Estimates for ideal, clean interfaces

R-3m PdCoO2(01-12) on P63/mmc V2GaC(0001) by ML-estimated r2SCAN+rVV10 → W_sep 4.4 J/m^2
P4mm BaTiO3(210) on R3m GeTe(11-20) by ML-estimated r2SCAN+rVV10 → W_sep 0.8 J/m^2
I4/mmm Na4OI2(001) on P21/c TaON(11-1) by ML-estimated r2SCAN+rVV10 → W_sep 0.3 J/m^2
R-3m RbLaSe2(10-14) on P3121 AlPO4(0001) by ML-estimated r2SCAN+rVV10 → W_sep 1.2 J/m^2
P6/mmm VB2(10-11) on Fm-3m Ca(111) by ML-estimated r2SCAN+rVV10 → W_sep 2.3 J/m^2
P2/c GdTaO4(001) on Pnma SrH2(100) by ML-estimated r2SCAN+rVV10 → W_sep 1.4 J/m^2
Pm-3m AuZn(100) on F-43m CuCl(110) by ML-estimated r2SCAN+rVV10 (remark: this method failed a lab check: work of separation) → W_sep 1.3 J/m^2
P42/n Hf3Ge(100) on Pnma SrRuO3(010) by ML-estimated r2SCAN+rVV10 → W_sep 5.3 J/m^2
P-31c Ti3O(10-10) on Cmc21 Al4CO4(110) by ML-estimated r2SCAN+rVV10 (remark: this method failed a lab check: work of separation) → W_sep 2.3 J/m^2
Fm-3m Rh2P(100) on Im-3m W(110) by ML-estimated r2SCAN+rVV10 → W_sep 6 J/m^2
Pm-3m HoTl(111) on P63/mmc Ta2GaC(0001) by ML-estimated r2SCAN+rVV10 → W_sep 3.2 J/m^2
P63/mmc La(0001) on Pnma Ca3SiO(110) by ML-estimated r2SCAN+rVV10 (remark: this method failed a lab check: work of separation) → W_sep 1.4 J/m^2
P21/m Ta2Se3(10-1) on Pnma Ca2SiO4(100) by ML-estimated r2SCAN+rVV10 (remark: this method failed a lab check: work of separation) → W_sep 0.5 J/m^2
I4/mcm CuAl2(211) on Cmcm FeAl6(001) by ML-estimated r2SCAN+rVV10 → W_sep 2.5 J/m^2
R-3m PdCoO2(01-12) on I4/mmm ZrH2(101) by ML-estimated r2SCAN+rVV10 → W_sep 2.7 J/m^2
P21/c Pd7Se2(100) on Fm-3m Cu(100) by ML-estimated r2SCAN+rVV10 → W_sep 2.9 J/m^2
Fm-3m Ir(110) on P41212 TeO2(110) by ML-estimated r2SCAN+rVV10 (remark: this method failed a lab check: work of separation) → W_sep 2.1 J/m^2
P63/mmc Ru2B3(10-12) on Pnma GaO2H(100) by ML-estimated r2SCAN+rVV10 (remark: this method failed a lab check: work of separation) → W_sep 1.1 J/m^2
P63/mmc Ti(0001) on P-31c Ti6O(0001) by ML-estimated r2SCAN+rVV10 → W_sep 4.7 J/m^2
Cmcm FeAl6(111) on Pc Ag2ZnSiO4(010) by ML-estimated r2SCAN+rVV10 (remark: this method failed a lab check: work of separation) → W_sep 2.1 J/m^2
Pm-3m ScPd3(110) on R-3c Zr3O(0001) by ML-estimated r2SCAN+rVV10 → W_sep 4.5 J/m^2
Sr-terminated SrSnO3(010) (orthorhombic perovskite type)–Ca(001) interface by ML-estimated r2SCAN+rVV10 (remark: this method failed a lab check: a work of adhesion's change between two substrates) → W_sep 1.1 J/m^2
NaTaO3(010) (orthorhombic perovskite type)–V(110) interface by ML-estimated r2SCAN+rVV10 (remark: this method failed a lab check: a work of adhesion's change between two substrates) → W_sep 1.2 J/m^2
Pm-3m SrTl(110) on Pnma SrY2O4(001) by ML-estimated r2SCAN+rVV10 (remark: this method failed a lab check: work of separation) → W_sep 1 J/m^2